Estimated by a model fitted to DFT

When Sr on Hf's site next to interstitial vanadium (V, which isn't a vacancy) in monoclinic HfO2 in P21/c is calculated with ML-HSE06, the binding energy E_b for Sr_Hf (q = 0) + vanadium_i (q = +3) -> (Sr_Hf–vanadium_i) (q = +3) (positive = bound) is 0.41 eV.